## LaOs2/InGaAs2(001) interface
ML-r2SCAN with HSE06 band edges results
remark: this method failed a lab check
ΦBp: 0.89 eV